Machine-learning estimates for real and hypothetical materials (not first-principles results).

According to ML-hybrid DFT (HSE06), monoclinic In2BaF8 in C2, no. 5 has an electronic part of the polarisability (αel) of 11.5 Å³ per formula unit.
According to ML-r2SCAN+U and HSE06, Tl3MnH7 in P4/mbm has an electronic part of the polarisability (αel) of 21.3 Å³ per formula unit.